Learned estimates of DFT results (not calculations)

[ML-r2SCAN+rVV10] orthorhombic Zr3AlN(010)/orthorhombic GeSe(100) stack (remark: this method failed a lab check): separation work = 2.85 J m-2
[ML-r2SCAN+rVV10] cubic Mg2Ge(110)/rhombohedral BiAlO3(11-20) stack (remark: this method failed a lab check): separation work = 2.06 J m-2
[ML-r2SCAN+rVV10] R-3m LiRhO2(0001) on I4/mmm Pt2Si(112) (remark: this method failed a lab check): separation work = 0.91 J m-2
[ML-r2SCAN+rVV10] rhombohedral GeSb2Te4(0001)/cubic LiF(100) stack (remark: this method failed a lab check): separation work = 0.21 J m-2
[ML-r2SCAN+rVV10] orthorhombic Ag3PS4(010)/monoclinic La2SiO5(10-1) stack, coincidence cell 2 (remark: this method failed a lab check): separation work = 0.58 J m-2
[ML-r2SCAN+rVV10] cubic ZnAl2O4(111)/rhombohedral RbDyO2(10-14) stack (remark: this method failed a lab check): separation work = 2.17 J m-2
[ML-r2SCAN+rVV10] monoclinic Cu6Sn5(001)/cubic Co2FeAl(100) stack, coincidence cell 2 (remark: this method failed a lab check): separation work = 3.58 J m-2
[ML-r2SCAN+rVV10] tetragonal BaTe3(001)/cubic PbS(100) stack (remark: this method failed a lab check): separation work = 0.28 J m-2